Estimated by a model fitted to DFT

Formula & System & Method & Remark & Result \\
\hline
ferroelectric orthorhombic HfO2 & As_Hf substitutional defect paired with a single Se atom replacing O at nearest-neighbour distance & estimated HSE06 & shallow levels aren't counted & transition level above valence band (+3/+1) 1.53 eV \\
silicon & complex of O occupying one Si site and an interstitial Co atom at nearest-neighbour separation & ML-predicted HSE06 & - & fixed-charge binding energy for O_Si(0) + Co_i(0) → O_Si–Co_i(0) 1.6 eV \\
4H-SiC & pair made of a Be substitutional on Si and a vanadium substitutional on Si & ML-DFT-HSE06 & - & pair binding energy (Be_Si[2-] + vanadium_Si[0] ⇌ (Be_Si–vanadium_Si)[2-], energy cost of separating the pair) 0.31 eV \\